{"formula": "Sr2AgLi2", "sg": "I41/amd", "xc": "ML-r²SCAN", "wavelength (dip in reflectance) [nm]": 506}
{"formula": "V5Rh4In", "sg": "P4/mmm", "xc": "ML-r²SCAN", "wavelength (dip in reflectance) [nm]": 570}
{"formula": "O2NiSn", "sg": "P4/mmm", "xc": "ML-r²SCAN", "wavelength (dip in reflectance) [nm]": 505}
{"formula": "Nd2Zn5Ge3", "sg": "Amm2", "xc": "ML-r²SCAN", "wavelength (dip in reflectance) [nm]": 501}
{"formula": "TmZnIn", "sg": "P-62m", "xc": "ML-r²SCAN", "wavelength (dip in reflectance) [nm]": 512}
{"formula": "AuIr4Sc5", "sg": "P4/mmm", "xc": "ML-r²SCAN", "wavelength (dip in reflectance) [nm]": 408}
{"formula": "Ti2GeO2", "sg": "Pmmn", "xc": "ML-r²SCAN", "wavelength (dip in reflectance) [nm]": 554}
{"formula": "MgBaSr2", "sg": "P4mm", "xc": "ML-r²SCAN", "wavelength (dip in reflectance) [nm]": 456}
{"formula": "Hf2YCa3As6", "sg": "C2/m", "xc": "ML-r²SCAN", "wavelength (dip in reflectance) [nm]": 402}
{"formula": "FeCuGa2", "sg": "R3m", "xc": "ML-r²SCAN", "wavelength (dip in reflectance) [nm]": 538}
{"formula": "AgRhPd4", "sg": "F-43m", "xc": "ML-r²SCAN", "wavelength (dip in reflectance) [nm]": 452}
{"formula": "PdZr2C3", "sg": "P21/m", "xc": "ML-r²SCAN", "wavelength (dip in reflectance) [nm]": 462}
{"formula": "SnIn2Ga2RhLa3", "sg": "Amm2", "xc": "ML-r²SCAN", "wavelength (dip in reflectance) [nm]": 533}
{"formula": "Rh3Ag3La4Ac4N", "sg": "R-3m", "xc": "ML-r²SCAN", "wavelength (dip in reflectance) [nm]": 508}
{"formula": "Ir2BaSrN2", "sg": "P-4m2", "xc": "ML-r²SCAN", "wavelength (dip in reflectance) [nm]": 499}
{"formula": "Ga3W", "sg": "P63/mmc", "xc": "ML-r²SCAN", "wavelength (dip in reflectance) [nm]": 532}
{"formula": "ZnRh2Si4", "sg": "R-3m", "xc": "ML-r²SCAN", "wavelength (dip in reflectance) [nm]": 459}
{"formula": "SnAl2Ir2RhY3", "sg": "P21/m", "xc": "ML-r²SCAN", "wavelength (dip in reflectance) [nm]": 561}
{"formula": "Au2Nb4SiN", "sg": "P-3m1", "xc": "ML-r²SCAN", "wavelength (dip in reflectance) [nm]": 535}
{"formula": "Rh3Pt6In8Zn3Mg4", "sg": "P-42m", "xc": "ML-r²SCAN", "wavelength (dip in reflectance) [nm]": 452}
{"formula": "WHf3", "sg": "I4/mmm", "xc": "ML-r²SCAN", "wavelength (dip in reflectance) [nm]": 514}
{"formula": "Ni4YNb2Si4", "sg": "Immm", "xc": "ML-r²SCAN", "wavelength (dip in reflectance) [nm]": 526}
{"formula": "InTm3C", "sg": "Cmcm", "xc": "ML-r²SCAN", "wavelength (dip in reflectance) [nm]": 469}
{"formula": "InZnMg5", "sg": "P4/mmm", "xc": "ML-r²SCAN", "wavelength (dip in reflectance) [nm]": 553}
{"formula": "Ba3Se2", "sg": "I4/mmm", "xc": "ML-r2SCAN+rVV10", "wavelength (dip in reflectance) [nm]": 600}
{"formula": "Au4ZrSc3", "sg": "R-3m", "xc": "ML-r²SCAN", "wavelength (dip in reflectance) [nm]": 479}
{"formula": "Co15C", "sg": "Pm-3m", "xc": "ML-r²SCAN", "wavelength (dip in reflectance) [nm]": 457}
{"formula": "Al5Zn2Ca", "sg": "Immm", "xc": "ML-r²SCAN", "wavelength (dip in reflectance) [nm]": 692}
{"formula": "IrNi8Co4Al12", "sg": "I-4m2", "xc": "ML-r²SCAN", "wavelength (dip in reflectance) [nm]": 486}
{"formula": "RhNi2VMg2", "sg": "P63/mmc", "xc": "ML-r²SCAN", "wavelength (dip in reflectance) [nm]": 518}
{"formula": "Ag3Ir4Y", "sg": "P4/mmm", "xc": "ML-r²SCAN", "wavelength (dip in reflectance) [nm]": 510}
{"formula": "InPtSrY", "sg": "R3m", "xc": "ML-r2SCAN+rVV10", "wavelength (dip in reflectance) [nm]": 441}